According to ML-DFT (r2SCAN), Zr6InSb (Pm-3, #200) has a cohesive energy of 5.27 eV/atom.